ML-r²SCAN gives non-crystalline Fe66Si17Ti17 (remark: a learned potential made the glass) a density of 6.52 g/cm³. ML-r²SCAN predicts that amorphous Co76Si24 (remark: a learned potential made the glass) has a density of 7.83 g/cm³. ML-r²SCAN+rVV10 predicts that SiHfAlOxNy glass (Si:Hf:Al = 45:29:26, O:N = 50:50) (remark: a learned potential made the glass) has a density of 5.24 g/cm³. ML-r²SCAN+rVV10 gives Si0.46Al0.25In0.16Zn0.13O1.665 glass (remark: a learned potential made the glass) a density of 3.52 g/cm³. ML-r²SCAN+rVV10 predicts that MgLaOxNy glass (Mg:La = 81:19, O:N = 70:30) (remark: a learned potential made the glass) has a density of 3.86 g/cm³. ML-r²SCAN+rVV10 predicts that Zn0.62In0.28Al0.1O1.19 glass (remark: a learned potential made the glass) has a density of 5.76 g/cm³. ML-r²SCAN+rVV10 gives Hf0.59Ga0.32Zn0.09O1.75 glass (remark: a learned potential made the glass) a density of 8.00 g/cm³. ML-r²SCAN gives non-crystalline Co85Ti15 (remark: a learned potential made the glass) a density of 8.20 g/cm³. ML-r²SCAN+rVV10 gives amorphous Si81Y19 oxide (remark: a learned potential made the glass) a density of 2.81 g/cm³. ML-r²SCAN+rVV10 gives Ge15Sb45Se26Te14 glass (remark: a learned potential made the glass) a density of 5.57 g/cm³. ML-r²SCAN+rVV10 gives SiCaZrOxNy glass (Si:Ca:Zr = 72:20:8, O:N = 43:57) (remark: a learned potential made the glass) a density of 3.11 g/cm³. ML-r²SCAN+rVV10 predicts that amorphous As14Ge9Se77 (remark: a learned potential made the glass) has a density of 4.26 g/cm³. ML-r²SCAN gives amorphous Fe70Mg18W6Al6 (remark: a learned potential made the glass) a density of 6.77 g/cm³. ML-r²SCAN+rVV10 predicts that amorphous Mo63Y24Ti10Si3 oxide (remark: a learned potential made the glass) has a density of 4.88 g/cm³. ML-r²SCAN+rVV10 predicts that Ag14As24Ge31Si31 glass (remark: a learned potential made the glass) has a density of 5.26 g/cm³. ML-r²SCAN+rVV10 predicts that amorphous Si35Se38Te27 (remark: a learned potential made the glass) has a density of 3.68 g/cm³. ML-r²SCAN+rVV10 predicts that Ge17S10Si52Te21 glass (remark: a learned potential made the glass) has a density of 3.75 g/cm³. ML-r²SCAN+rVV10 predicts that non-crystalline Ga74Ge6Sb10Sn10 (remark: a learned potential made the glass) has a density of 5.85 g/cm³. ML-r²SCAN+rVV10 predicts that Sb4Se13Te83 glass (remark: a learned potential made the glass) has a density of 5.65 g/cm³. ML-r²SCAN+rVV10 predicts that amorphous Co62Si38 oxide (remark: a learned potential made the glass) has a density of 3.81 g/cm³. ML-r²SCAN predicts that amorphous W36Sr51Ni13 (remark: a learned potential made the glass) has a density of 6.16 g/cm³. ML-r²SCAN+rVV10 gives amorphous Ti55Al45 oxide (remark: a learned potential made the glass) a density of 3.64 g/cm³. ML-r²SCAN+rVV10 predicts that amorphous Al54Fe33Si13 oxide (remark: a learned potential made the glass) has a density of 3.61 g/cm³. ML-r²SCAN+rVV10 predicts that amorphous In54Sn38Zn8 oxide (remark: a learned potential made the glass) has a density of 6.71 g/cm³. ML-r²SCAN+rVV10 gives amorphous Ta78Zn12Si10 oxide (remark: a learned potential made the glass) a density of 6.93 g/cm³. ML-r²SCAN+rVV10 predicts that amorphous Si92Al8 oxynitride with 38% N (remark: a learned potential made the glass) has a density of 2.65 g/cm³. ML-r²SCAN gives non-crystalline Co73Ni11Ta6Zr10 (remark: a learned potential made the glass) a density of 9.36 g/cm³. ML-r²SCAN+rVV10 predicts that As44S41Sb6Se9 glass (remark: a learned potential made the glass) has a density of 3.71 g/cm³. ML-r²SCAN gives N13Ti87 glass (remark: a learned potential made the glass) a density of 4.64 g/cm³. ML-r²SCAN+rVV10 gives BYSiOxNy glass (B:Y:Si = 49:30:21, O:N = 57:43) (remark: a learned potential made the glass) a density of 3.45 g/cm³. ML-r²SCAN+rVV10 gives Si0.76K0.13Ta0.11O1.86 glass (remark: a learned potential made the glass) a density of 2.82 g/cm³. ML-r²SCAN+rVV10 predicts that amorphous Ta46Si25Ti15Ga14 oxide (remark: a learned potential made the glass) has a density of 5.41 g/cm³.